# ML estimates for possibly hypothetical materials (not calculations)

## AlGaSb (Al content 43.75%)/In0.1875Al0.8125As0.125Sb0.875 heterojunction, strained to InP (001)
ML-HSE06 + SOC results
remark: this method failed a lab check
VBO (Al0.4375Ga0.5625Sb − In0.1875Al0.8125As0.125Sb0.875): 0.22 eV

## In0.5625Al0.125Ga0.3125As/In0.3125Ga0.6875As0.75Sb0.25 on GaSb(110)
ML-HSE06 + SOC results
remark: this method failed a lab check
VBO (In0.5625Al0.125Ga0.3125As − In0.3125Ga0.6875As0.75Sb0.25): -0.28 eV

## germanium/AlAsP (P content 62.5%) heterojunction, strained to Si0.25Ge0.75 (001)
ML-HSE06 + SOC results
remark: this method failed a lab check
VBO (Ge − AlAs0.375P0.625): 1.45 eV

## AlGaSb (Al content 18.75%)/InGaSb (In content 6.25%) heterojunction, strained to InAs (001)
ML-HSE06 + SOC results
remark: this method failed a lab check
VBO (Al0.1875Ga0.8125Sb − In0.0625Ga0.9375Sb): -0.11 eV

## InAlP (In content 93.75%)/GaAsSb (Sb content 75%) heterojunction, strained to GaAs (001)
ML-HSE06 + SOC results
remark: this method failed a lab check
VBO (In0.9375Al0.0625P − GaAs0.25Sb0.75): -1.23 eV

## CdTe/Al0.6875Ga0.3125Sb on Hg0.25Zn0.75Te(001)
ML-HSE06 + SOC results
remark: this method failed a lab check
VBO (CdTe − Al0.6875Ga0.3125Sb): -0.34 eV

## CdMgTe (Cd content 12.5%)/CdSeTe (Te content 87.5%) heterojunction, strained to CdTe (001)
ML-HSE06 + SOC results
remark: this method failed a lab check
VBO (Cd0.125Mg0.875Te − CdSe0.125Te0.875): -0.52 eV

## AlGaP (Al content 50%)/HgMgS (Hg content 12.5%) heterojunction, strained to GaAs0.125P0.875 (001)
ML-HSE06 + SOC results
remark: this method failed a lab check
VBO (Al0.5Ga0.5P − Hg0.125Mg0.875S): 1.30 eV

## HgCdS (Hg content 18.75%)/zinc telluride heterojunction, strained to In0.75Ga0.25P (110)
ML-HSE06 + SOC results
remark: this method failed a lab check
VBO (Hg0.1875Cd0.8125S − ZnTe): -1.39 eV

## GaAsSb (Sb content 50%)/germanium heterojunction, strained to GaAs (001)
ML-HSE06 + SOC results
remark: this method failed a lab check
VBO (GaAs0.5Sb0.5 − Ge): 0.03 eV

## In0.1875Al0.8125N/Al0.125Ga0.875N on GaN(0001)
ML-HSE06 + SOC results
remark: this method failed a lab check
VBO (In0.1875Al0.8125N − Al0.125Ga0.875N): -0.21 eV

## GaAs0.1875P0.8125/Al0.25Ga0.75As0.625Sb0.375 on AlAs0.875Sb0.125(001)
ML-HSE06 + SOC results
remark: this method failed a lab check
VBO (GaAs0.1875P0.8125 − Al0.25Ga0.75As0.625Sb0.375): -0.47 eV

## GaPSb (Sb content 62.5%)/Al0.4375Ga0.5625As0.3125Sb0.6875 heterojunction, strained to ZnSe0.1875Te0.8125 (110)
ML-HSE06 + SOC results
remark: this method failed a lab check
VBO (GaP0.375Sb0.625 − Al0.4375Ga0.5625As0.3125Sb0.6875): 0.12 eV

## HgCdS (Hg content 6.25%)/In0.5Al0.5As0.875Sb0.125 heterojunction, strained to ZnTe (001)
ML-HSE06 + SOC results
remark: this method failed a lab check
VBO (Hg0.0625Cd0.9375S − In0.5Al0.5As0.875Sb0.125): -1.14 eV

## In0.1875Al0.8125P/GaAs0.8125P0.1875 on GaAs(001)
ML-HSE06 + SOC results
remark: this method failed a lab check
VBO (In0.1875Al0.8125P − GaAs0.8125P0.1875): -0.80 eV

## GaAsSb (Sb content 50%)/Al0.375Ga0.625As0.125P0.875 heterojunction, strained to GaAs (001)
ML-HSE06 + SOC results
remark: this method failed a lab check
VBO (GaAs0.5Sb0.5 − Al0.375Ga0.625As0.125P0.875): 1.12 eV

## InGaAs (In content 75%)/In0.625Al0.125Ga0.25As heterojunction, strained to In0.625Al0.375As (001)
ML-HSE06 + SOC results
remark: this method failed a lab check
VBO (In0.75Ga0.25As − In0.625Al0.125Ga0.25As): 0.10 eV

## Al0.875Ga0.125P0.6875Sb0.3125/AlAsP (P content 93.75%) heterojunction, strained to Al0.9375Ga0.0625P (110)
ML-HSE06 + SOC results
remark: this method failed a lab check
VBO (Al0.875Ga0.125P0.6875Sb0.3125 − AlAs0.0625P0.9375): 1.16 eV

## AlAsP (P content 12.5%)/Al0.4375Ga0.5625As0.4375P0.5Sb0.0625 heterojunction, strained to Ge0.875Sn0.125 (001)
ML-HSE06 + SOC results
remark: this method failed a lab check
VBO (AlAs0.875P0.125 − Al0.4375Ga0.5625As0.4375P0.5Sb0.0625): -0.35 eV

## Al0.0625Ga0.9375As0.875P0.125/AlGaAs (Al content 31.25%) heterojunction, strained to GaAs (110)
ML-HSE06 + SOC results
remark: this method failed a lab check
VBO (Al0.0625Ga0.9375As0.875P0.125 − Al0.3125Ga0.6875As): 0.10 eV

## Si0.03125Ge0.96875/CdS0.25Te0.75 on Ge(001)
ML-HSE06 + SOC results
remark: this method failed a lab check
VBO (Si0.03125Ge0.96875 − CdS0.25Te0.75): 0.34 eV

## InAlAs (In content 25%)/germanium heterojunction, strained to In0.25Al0.75P (001)
ML-HSE06 + SOC results
remark: this method failed a lab check
VBO (In0.25Al0.75As − Ge): -0.97 eV

## In0.6875Al0.125Ga0.1875P/InAsP (P content 93.75%) heterojunction, strained to InP (001)
ML-HSE06 + SOC results
remark: this method failed a lab check
VBO (In0.6875Al0.125Ga0.1875P − InAs0.0625P0.9375): 0.00 eV

## cadmium sulfide/InAlAs (In content 43.75%) heterojunction, strained to GaAs (001)
ML-HSE06 + SOC results
remark: this method failed a lab check
VBO (CdS − In0.4375Al0.5625As): -1.24 eV

## zinc selenide/ZnSeTe (Te content 68.75%) heterojunction, strained to AlAs (001)
ML-HSE06 + SOC results
remark: this method failed a lab check
VBO (ZnSe − ZnSe0.3125Te0.6875): -0.97 eV

## In0.125Al0.875As0.375P0.625/germanium heterojunction, strained to In0.1875Ga0.8125As (001)
ML-HSE06 + SOC results
remark: this method failed a lab check
VBO (In0.125Al0.875As0.375P0.625 − Ge): -1.26 eV

## AlGaAs (Al content 56.25%)/SiGe (Ge content 18.75%) heterojunction, strained to GaAs (001)
ML-HSE06 + SOC results
remark: this method failed a lab check
VBO (Al0.5625Ga0.4375As − Si0.8125Ge0.1875): -0.33 eV

## In0.25Ga0.75As0.0625Sb0.9375/germanium heterojunction, strained to GaAs (001)
ML-HSE06 + SOC results
remark: this method failed a lab check
VBO (In0.25Ga0.75As0.0625Sb0.9375 − Ge): 0.57 eV

## Zn0.875Cd0.125Se/Zn0.8125Cd0.0625Mg0.125Se on GaAs(001)
ML-HSE06 + SOC results
remark: this method failed a lab check
VBO (Zn0.875Cd0.125Se − Zn0.8125Cd0.0625Mg0.125Se): 0.10 eV

## gallium nitride/MgZnO (Mg content 37.5%) heterojunction, strained to Al0.625Ga0.375N (0001)
ML-HSE06 + SOC results
remark: this method failed a lab check
VBO (GaN − Mg0.375Zn0.625O): 0.27 eV

## gallium phosphide/Al0.125Ga0.875As0.9375P0.0625 heterojunction, strained to GaAs (001)
ML-HSE06 + SOC results
remark: this method failed a lab check
VBO (GaP − Al0.125Ga0.875As0.9375P0.0625): -0.19 eV

## indium arsenide/In0.1875Al0.8125As0.5Sb0.5 heterojunction, strained to GaSb (001)
ML-HSE06 + SOC results
remark: this method failed a lab check
VBO (InAs − In0.1875Al0.8125As0.5Sb0.5): -0.06 eV